ML-HSE06 + spin-orbit coupling gives a Ga0.8125Al0.1875As/GaP0.625As0.375 heterostructure, coherently strained to (001)-oriented InAs (remark: this method failed a lab check) an electron barrier from the first layer into the second of 0.1 eV. ML-r2SCAN+rVV10 gives triclinic Ge14H11NO2 (P-1) a mean electron effective mass of 0.6 electron masses. ML-r2SCAN+rVV10 gives triclinic Gd(C6H4O3N)(TeO4)·2H2O (010) (P-1) an ionization potential of 6.5 eV. ML-r2SCAN meta-GGA gives an isolated In impurity in hexagonal niobium (P6_3/mmc) a heat of solution from its element of -0.4 eV. ML-r2SCAN+rVV10 with HSE06 band edges gives Pm-3m ScPd3(110) on P63mc MgTe(11-20) (remark: this method failed a lab check) an electron barrier of 1.6 eV. ML-r2SCAN meta-GGA gives triclinic SrHf(PO4)2 (P-1) a mean electron effective mass of 5 electron masses. ML-HSE06 hybrid DFT gives Sr3CoNb2O9 (C2/m) an electronic permittivity of 4.4. ML-r2SCAN+rVV10 gives single-layer GeSe contacted by Pd(100) a unrelaxed work of separation of 2.9 J/m². ML-r2SCAN meta-GGA predicts that an isolated Au impurity in hexagonal ruthenium (P6_3/mmc) has a heat of solution from its element of 1.5 eV. ML-r2SCAN+rVV10 gives a fcc Ag(110)/orthorhombic ZnSb(001) junction (remark: this method failed a lab check) a work of separation of 1.3 J/m². ML-r2SCAN+rVV10 predicts that Be4Te3S (P-4m2) has a mean lattice thermal conductivity with one isotope of each element at 300 K by the Boltzmann equation in r2SCAN of 49 W/(m K). ML-r2SCAN meta-GGA predicts that triclinic NaCa3VN4 (P-1) has a hole mass of 4 m_e. ML-r2SCAN on a learned potential's paths gives Ba vacancy (V(Ba)) diffusion in cubic Ba2IrO6 (Fm-3m) (path: the easiest) a migration barrier of 1.6 eV. ML-r2SCAN meta-GGA gives hexagonal BeRh3Ge2 (P6mm) a bulk modulus of 194 GPa. ML-r2SCAN+rVV10 predicts that NaLi2LaBr6 (R3) has a hole mass of 4 m_e. ML-r2SCAN0 gives triclinic Ra6Pr2Si5O19 (P-1) (remark: 4f levels left out) an estimated band gap of 7.1 eV. ML-r2SCAN+rVV10 gives cubic Pd3InGeSe2 (F-43m) a shear modulus of 16 GPa. ML-r2SCAN+rVV10 predicts that the CuPd(110)/Sc2Si2O7(110) interface (remark: this method failed a lab check) has a work of separation of 0.9 J/m². an ML model of the study of a defect (r2SCAN+rVV10, against HSE06's band edges) gives S on P's site in InP (F-43m) (remark: further charges may be stable) a defect's formation energy in mid-gap, under the growth that favours it of -0.1 eV. ML-r2SCAN+rVV10 predicts that glassy Si0.61P0.23Al0.16Ox (remark: a learned potential made the glass) has a density of 2.3 g/cm³. ML-r2SCAN meta-GGA predicts that the largely disordered Tl3Fe/amorphous Al2O3 interface (remark: a learned potential made the glass) has a unrelaxed work of separation of 0.4 J/m². ML-r2SCAN+rVV10 with HSE06 band edges predicts that the rhombohedral MgPSe3(0001)/rhombohedral RhF3(01-12) interface has a valence offset (film less substrate) of 1.3 eV. ML-r2SCAN+rVV10 gives glassy tantalum magnesium oxynitride (Ta0.94Mg0.06O2.066N0.23) (remark: a learned potential made the glass) a Young's modulus of 105 GPa. ML-r2SCAN+rVV10 gives a stack of two B2Te2O9 monolayers (remark: this method failed a lab check) a work of separation of 0.43 J/m². ML-r2SCAN+rVV10 with HSE06 band edges predicts that the monoclinic ZnSiO3(110)/tetragonal AlGaAs2(100) [zincblende (110)] interface has a valence offset (film less substrate) of -3.3 eV. ML-r2SCAN+rVV10 predicts that orthorhombic Ti2PS10 (P2_12_12) has a shear modulus of 11 GPa. ML-r2SCAN meta-GGA predicts that trigonal Y4ZnGa11Ir2Pt14 (P3m1) has an estimated band gap of 0.0 eV. ML-r2SCAN meta-GGA predicts that (In,U)Ox-inserted amorphous SiO2/HfO2 (inserted cations: 75% In, 25% U) (remark: a learned potential made the glass; this method failed a lab check; the HfO2 is largely crystalline) has a threshold shift of -0.11 V. ML-r2SCAN+rVV10 predicts that dilute substitutional N in hexagonal carbon (P6_3/mmc) has a heat of solution from its element of 1.0 eV. ML-r2SCAN meta-GGA predicts that the Ti_B + B_Ti antisite pair in orthorhombic B2TiO5 (Pnma) (charge: 0) has an energy to exchange two nearby atoms of 1.9 eV. ML-r2SCAN, from the Fermi surface predicts that hexagonal Sc2SB2 (P-6m2) has a mean plasma frequency of 3.8 eV. ML-r2SCANh predicts that RbZr2Ti3NbO13 (P-1) has a static dielectric constant of 17.